Output of a DFT surrogate (not simulated directly)

1. Ba₃BeZr₆Br₁₈ (R3̄c): ML-r2SCAN+rVV10 predicted minimum direct energy gap 1.10 eV
2. Mn₃Si₅WO₁₆ (Cc): ML-r2SCAN+U predicted minimum direct energy gap 2.08 eV
3. Cs₃CrCl₆ (P2₁/c): ML-hybrid DFT (HSE06) predicted minimum direct energy gap 4.18 eV
4. InSe₂O₅F (C222₁): ML-hybrid DFT (HSE06) predicted minimum direct energy gap 5.08 eV
5. BaNp₂F₈ (P1̄): ML-DFT (r2SCAN) predicted minimum direct energy gap 1.73 eV
6. CoSc₂S₄ (R3): ML-DFT (r2SCAN) predicted minimum direct energy gap 0.78 eV
7. BaNiF₄ (Cmc2₁): ML-hybrid DFT (HSE06) predicted minimum direct energy gap 6.31 eV
8. Ra₄GeSiS₈ (Pmc2₁): ML-hybrid DFT (HSE06) predicted minimum direct energy gap 3.57 eV